# Predictions of a model fitted to DFT for known or invented materials

We ran ML-r2SCAN meta-GGA on GaZr2O4(AsO4) (I-4) and found that its vibrational Helmholtz free energy at 50 K is 75 meV atom⁻¹. We ran ML-r²SCAN+rVV10 on C6H8CdCl2O2 (P21/m) and found that its vibrational Helmholtz free energy at 50 K is 195 meV atom⁻¹. We ran ML-r²SCAN+U+rVV10 on Zn(O2)F2 (P2/c) and found that its vibrational Helmholtz free energy at 50 K is 54 meV atom⁻¹. When La2MnGaO6 (P21/c) is calculated with ML-r²SCAN+U, the vibrational Helmholtz free energy at 50 K is 57 meV atom⁻¹. We ran ML-r²SCAN+rVV10 on Li2HgPTe2Se2 (C2) and found that its vibrational Helmholtz free energy at 50 K is 29 meV atom⁻¹. When Bi2FeYO6 (R3) is calculated with ML-r²SCAN+U, the vibrational Helmholtz free energy at 50 K is 52 meV atom⁻¹. When La2OSe2 (Pnma) is calculated with ML-r2SCAN meta-GGA, the vibrational Helmholtz free energy at 50 K is 30 meV atom⁻¹. When Cu2CdO4 (P2/c) is calculated with ML-r²SCAN+U, the vibrational Helmholtz free energy at 50 K is 65 meV atom⁻¹. When LiRa3Ti5Ta3O21 (Cmc21) is calculated with ML-r2SCAN meta-GGA, the vibrational Helmholtz free energy at 50 K is 64 meV atom⁻¹. When LiTbGa6Se11 (C2) is calculated with ML-r2SCAN meta-GGA, the vibrational Helmholtz free energy at 50 K is 29 meV atom⁻¹. We ran ML-r2SCAN meta-GGA on Ca2OCl2 (C2/c) and found that its vibrational Helmholtz free energy at 50 K is 40 meV atom⁻¹. We ran ML-r2SCAN meta-GGA on KSbF6 (potassium hexafluoroantimonate) (R-3) and found that its vibrational Helmholtz free energy at 50 K is 51 meV atom⁻¹. We ran ML-r²SCAN+rVV10 on NaCl-type thallium iodide and found that its vibrational Helmholtz free energy at 50 K is 9 meV atom⁻¹. When Fr4Co3F10 (P-1) is calculated with ML-r²SCAN+U, the vibrational Helmholtz free energy at 50 K is 34 meV atom⁻¹. When Zn3P2S8 (P-3m1) is calculated with ML-r²SCAN+rVV10, the vibrational Helmholtz free energy at 50 K is 46 meV atom⁻¹. When Lu8Tl2Si2O17 (P2/c) is calculated with ML-r2SCAN meta-GGA, the vibrational Helmholtz free energy at 50 K is 63 meV atom⁻¹. When AgZnGeTe4 (I-4) is calculated with ML-r²SCAN+rVV10, the vibrational Helmholtz free energy at 50 K is 19 meV atom⁻¹. When Mg3ScZn9In13Ni3 (P-43m) is calculated with ML-r2SCAN meta-GGA, the vibrational Helmholtz free energy at 50 K is 22 meV atom⁻¹. When BeSnAs2 (P-4m2) is calculated with ML-r²SCAN+rVV10, the vibrational Helmholtz free energy at 50 K is 44 meV atom⁻¹. We ran ML-r2SCAN meta-GGA on Nb6Sn4Po2Pd9S36 (P21/c) and found that its vibrational Helmholtz free energy at 50 K is 41 meV atom⁻¹. We ran ML-r2SCAN meta-GGA on C8H12N2O4S2Zn (P21) and found that its vibrational Helmholtz free energy at 50 K is 197 meV atom⁻¹. We ran ML-r²SCAN+U on Y5Mg2O12 (Pmn21) and found that its vibrational Helmholtz free energy at 50 K is 62 meV atom⁻¹. We ran ML-r2SCAN meta-GGA on Na4Ga3Si3O12Br (P-43n) and found that its vibrational Helmholtz free energy at 50 K is 76 meV atom⁻¹. We ran ML-r2SCAN meta-GGA on Mn3O2 (P-31m) and found that its vibrational Helmholtz free energy at 50 K is 46 meV atom⁻¹.